Properties predicted by machine learning.

Calculations on CrAg₃F₆ in Immm, no. 71 with ML-r2SCAN+U yield an electron effective mass of 0.58 mₑ. Calculations on ordered Cs₀.₅Rb₀.₅MoH₂Br₈ in P-1, no. 2 with ML-r2SCAN+U+rVV10 yield an electron effective mass of 3.3 mₑ.